Learned estimates of DFT results for real and hypothetical materials (not simulated directly):

## (100) orthorhombic Mg3Te2Se surface (Imm2, #44)
an ML model of the study of adsorption in HSE06 (starting from r2SCAN+rVV10's structures) results
energy of adsorption of CO from the Heyd–Scuseria–Ernzerhof (HSE06) functional: -0.3 eV